Approximate values: calculated results with some random noise added.

The approximate HSE06 transition level ε(2-/+) measured from the VBM for a vacant Si site paired with a vacant O site (VSi–VO) in hafnium silicate (I4₁/amd, No. 141) (remark: the host may rearrange around v_O–v_Si(+1); v_O–v_Si can rearrange into a lower defect) is about 2.29 eV.
The approximate r2SCAN functional places the E(Ge site, interior of Ge) − E(main interface site) for Mg substituting for Ge or Si at the interface of Ge grown on Si₀.₂₅Ge₀.₇₅(001) (1.59·10¹⁴ at./cm²) (remark: the alloy is an ordered stand-in) at -0.05 eV.
For the association energy (neutral pair from neutral constituents, > 0 is attractive) of Zr on Ga's site next to Zr on Ga's site in beta-Ga2O3 (C2/m), approximate HSE06 yields -0.40 eV.
Q: What is the approximate HSE06 association energy (Fermi level at the host's own trapped hole's level, > 0 is attractive) for a vacant O site paired with a vacant In site (VO–VIn) in bixbyite indium oxide (Ia3̄, No. 206) (remark: the host may rearrange around v_In–v_O(+3); v_In(+2) can rearrange into a lower defect; the host may rearrange around v_In(+2))? A: about 0.5 eV.
For a system consisting of P42/mnm SnO2(100) on F-43m YPtSb(110), the approximate r²SCAN+rVV10 separation work is about 1.92 J/m^2.
System: monolayer MoₓW₁₋ₓSe₂ (x = 0.5) stacked on monolayer MoS₂ (remark: this method failed a lab check: barrier for holes); functional: approximate r²SCAN+rVV10 with HSE06 band edges; VBO (bottom layer − the top layer): -0.7 eV.
As for interstitial Br at the Si₀.₇₅Ge₀.₂₅/Si(001) interface (0.84·10¹⁴ at./cm²) (remark: the alloy is an ordered stand-in), the dopant segregation energy (interface minus Si bulk) with approximate r2SCAN comes out at -0.1 eV.
In the approximate HSE06 description of substitutional B on the Si site paired with substitutional As on the Si site (BSi–AsSi) in alpha-quartz silica, the association energy (neutral pair from neutral constituents, > 0 is attractive) is 4.23 eV.
Modelling Sb incorporated on As or P sites at the In₀.₅Al₀.₅As/InP(001) heterojunction interface (1.43·10¹⁴ at./cm²) with approximate r2SCAN, one finds that the E(P site, 6th atomic layer of InP) − E(main interface site) is 0.01 eV.
Approximate r2SCAN predicts the grain-boundary segregation free energy ΔG_seg for the O impurity in HCP Co at T = 450 K to be about -0.68 eV.
At the approximate HSE06 level, the transition level ε(0/+) measured from the VBM for a substitutional Se atom paired with a substitutional Bi atom (SeSi–BiSi) in diamond cubic silicon (Fd3̄m, No. 227) is 0.9 eV.
For substitutional Zn on the Al site (ZnAl) in wurtzite aluminum nitride (P6₃mc, No. 186), the transition level ε(-/0) measured from the VBM expected from approximate PBE0 is about 1.0 eV.
The table lists the approximate HSE06 association energy ((S_{Si}-Sn_{Si})[2+] formed from S_{Si}[2+] + Sn_{Si}[0], > 0 is attractive) for S on Si's site next to Sn on Si's site in diamond cubic Si (Fd-3m) as about 0.64 eV.
